Approximate values from a learned model for possibly hypothetical materials (not simulated directly).

When ScMn3Zn2CuAg8 (space group Cmmm) is calculated with ML-r2SCAN, the bulk elastic modulus is 100 GPa.